Estimated by a model fitted to DFT

Q: What does ML-HSE06 give for Re<sub>La</sub>-Mn<sub>i</sub> in hexagonal La<sub>2</sub>O<sub>3</sub>?
A: The pairing energy for Fermi level in the middle of the gap (positive = bound) is 0.78 eV.

Task: estimate the ML-r2SCAN result for S diffusing interstitially in wurtzite BeO (space group P6<sub>3</sub>mc, No. 186) (charge state 0).
Answer: migration barrier 0.96 eV